# Neural-network predictions for materials that may not exist

We ran ML-r2SCAN with HSE06's shift on amorphous silicon tin germanium oxide (Si0.73Sn0.2Ge0.07O2) (remark: a learned potential made the glass; this method failed a lab check) and found that its predicted Tauc gap is 4.68 eV. We ran ML-r2SCAN with HSE06's shift on a-HfAlON (29.2 at.% Hf, 11.9 at.% Al, 24.1 at.% O and 34.7 at.% N) (remark: a learned potential made the glass; this method failed a lab check) and found that its predicted Tauc gap is 3.29 eV.